These calculated values have been blurred a little, so none is exact

compound; system; method; complex binding energy (> 0 is attractive) for Fermi level at the host's own trapped hole's level [eV]
cubic scandia; Zr on the Sc site paired with a H interstitial defect; approximate HSE06; 0.2